## BaYNaO3 (P21/m)
ML-DFT-r2SCAN results
highest LO frequency of the IR-active modes: 552 cm^-1

## Ba2MgBN3 (P4/mmm)
ML-DFT-r2SCAN results
highest LO frequency of the IR-active modes: 1758 cm^-1